Surrogate-model predictions

Crystal	Theory	Remark	Work of separation [J/m²]
TaMoN(001)/NiS(11-20) junction	ML-r2SCAN+rVV10	-	1.7
Pmc21 ScAlN2(010) [wurtzite (10-10)] on Fm-3m Rb2PtCl6(100)	ML-r2SCAN+rVV10	-	0.69
NaI(100)/PtO2(110) junction	ML-r2SCAN+rVV10	-	0.79
Ni3Se2(10-11)/monoclinic Al2O3(100) junction	ML-r2SCAN+rVV10	this method failed a lab check: work of separation	0.39